Estimates for ideal, clean interfaces

Formula; Method; Remark; Result
Pm-3m TmTl(111) on I4/mmm BaO2(001); estimated r2SCAN+rVV10; this method failed a lab check: work of separation; ideal work of separation (W_sep) 2.53 J m⁻²
I4/mcm Pt3Ge(112) on P42/mnm SnO2(100); estimated r2SCAN+rVV10; this method failed a lab check: work of separation; ideal work of separation (W_sep) 1.31 J m⁻²
B2 TiRe(111) on top of body-centered tetragonal indium(101); estimated r2SCAN+rVV10; -; ideal work of separation (W_sep) 3.22 J m⁻²
P63/mmc Ho(10-10) on Cmc21 Al4CO4(010); estimated r2SCAN+rVV10; this method failed a lab check: work of separation; ideal work of separation (W_sep) 2.08 J m⁻²
cubic hafnium carbide (100) on top of antiperovskite Na3OCl(100); estimated r2SCAN+rVV10; this method failed a lab check: work of separation; ideal work of separation (W_sep) 1.88 J m⁻²
orthorhombic CaAg(001) on top of rhombohedral antimony telluride (0001); estimated r2SCAN+rVV10; this method failed a lab check: work of separation; ideal work of separation (W_sep) 1.46 J m⁻²
marcasite-type copper diselenide (010) on top of monoclinic PbTi3O7(001); estimated r2SCAN+rVV10; this method failed a lab check: work of separation; ideal work of separation (W_sep) 0.31 J m⁻²
orthorhombic Ru5Si3(110) on top of tetragonal zinc silicon arsenide (110); estimated r2SCAN+rVV10; this method failed a lab check: work of separation; ideal work of separation (W_sep) 2.83 J m⁻²
rhenium(0001) on top of yttrium phosphate (100); estimated r2SCAN+rVV10; this method failed a lab check: a work of adhesion's change between two substrates; separation work 0.87 J m⁻²
hexagonal tungsten mononitride (10-10) on top of cubic tin telluride (100); estimated r2SCAN+rVV10; this method failed a lab check: work of separation; ideal work of separation (W_sep) 0.49 J m⁻²
hexagonal Nb3S4(10-10) on top of trigonal tin diselenide (0001); estimated r2SCAN+rVV10; this method failed a lab check: work of separation; ideal work of separation (W_sep) 1.23 J m⁻²
antiperovskite Ti3InN(111) on top of fcc actinium(111); estimated r2SCAN+rVV10; -; ideal work of separation (W_sep) 2.3 J m⁻²
monoclinic Ag2SiS3(001) on top of tetragonal AgLaOS(001); estimated r2SCAN+rVV10; -; ideal work of separation (W_sep) 1.14 J m⁻²
Pmmn Cu3Al(001) on P4/mmm TiAlN2(110) [rock salt (100)]; estimated r2SCAN+rVV10; -; ideal work of separation (W_sep) 1.66 J m⁻²
hexagonal tungsten carbide (10-11) on top of palmierite-type strontium orthovanadate (01-12); estimated r2SCAN+rVV10; this method failed a lab check: work of separation; ideal work of separation (W_sep) 1.45 J m⁻²
monoclinic hafnium tritelluride (001) on top of fcc silver(110); estimated r2SCAN+rVV10; -; ideal work of separation (W_sep) 1.1 J m⁻²